Estimates, from a fitted model

Columns: ML-estimated band gap E_g [eV]; ML-estimated mean atomic volume [Å³ per atom]
Cu2MgSn0.2Si0.8S4: 2.70, 19.17
Bi2Se2O: 0.64, 23.9
Ti0.37Hf0.63PbO3: 3.65, 13.63
AsPt0.04S0.96: 2.00, 24.9
LiIn0.12Ga1.88AgSe4: 2.22, 23.8
Rb3NaGeO4: 4.33, 18.84
Co0.25Cu1.75O: 2.28, 12.56
Fe0.75Rh0.25C12S5: 2.20, 18.22
Bi1.97Sb0.03Se3: 0.36, 28.3
Li4.7Cr0.3TeO6: 2.92, 9.22
Cs2TeSO6: 4.57, 19.68
Cs2In2Br6: 2.32, 37.3
Fe0.17Zr0.97Hf0.03Se2: 0.40, 23.6
Sn2SbSSeI3: 1.56, 33.4
SmCeS3: 1.31, 23.5
Cd0.43Zn0.57Se: 2.15, 24.9